# Machine-learning estimates for possibly hypothetical materials (not simulated directly)

ML-r²SCAN+rVV10 with HSE06 band edges run on BiOI(001)/WSe2(0001) finished: valence band step from WSe2 to BiOI = -1.85 eV
ML-r2SCAN run on Ti3TaCo8 [R3m] finished: bulk modulus B = 195 GPa
ML-r2SCAN run on BaCa8La2Y2Hf16Cu6Te12S [P4/mmm, No. 123] finished: formation energy from the elements = -0.96 eV/atom
ML-r2SCAN run on largely disordered Sc3Ni/a-ZrO2 interface, interfacial oxygen 7 nm⁻² (remark: a learned potential made the glass) finished: work of separation with slabs frozen at the interface geometry = 4.20 J m⁻²
ML-r2SCAN run on Ca2LaYAl2O8 [P2_1/m, No. 11] finished: bulk modulus B = 131 GPa
ML-r2SCAN run on BiVO3 [Pm-3m], (110) surface finished: γ_surf = 0.77 J m⁻²
an ML model of an optimally tuned hybrid with spin-orbit coupling run on RbLa2Ti2NbO10 [P4mm] finished: estimated band-gap energy = 4.18 eV
ML-r²SCAN+rVV10 with HSE06 band edges run on Pb(001) coating on olivine-type BeAl2O4(100) finished: n-type SBH = 4.98 eV
ML-r²SCAN+D4 run on AcF3 [Ama2, No. 40] finished: formation energy from the elements = -3.92 eV/atom
an ML model of a dielectric-dependent hybrid + SOC run on Ca0.5Pb0.5SnO3/SrTi0.25Ge0.75O3 on AgTaO3(001) (remark: this method failed a lab check) finished: conduction band step from Ca0.5Pb0.5SnO3 to SrTi0.25Ge0.75O3 = -0.17 eV
ML-r²SCAN+rVV10 with HSE06 band edges run on CaP(10-10) contacted by NbRh3(100) (remark: this method failed a lab check) finished: n-type SBH = 0.33 eV
ML-PBEsol run on ZrRhIrIn(116) [I-4m2, No. 119] finished: WF = 4.22 eV
an ML model of the study of adsorption in HSE06 (starting from r²SCAN's structures) run on Zn2In2AgRhAu(11-23) [R-3m, No. 166] finished: HSE06 adsorption energy of F = -0.37 eV
ML-r2SCAN run on CdCuSe2 [Pna2_1, No. 33] finished: formation energy from the elements = -0.42 eV/atom
ML-r²SCAN+rVV10 with HSE06 band edges run on Au2(SeO3)2(SeO4) [Cmc21], C on O's site (remark: further charges may be stable) finished: trap level Et − Ev (+1/0) = 1.75 eV
ML-r²SCAN+rVV10 with HSE06 band edges run on rhombohedral MoS2(0001)/MgI2(0001) finished: valence band step from MgI2 to MoS2 = 1.04 eV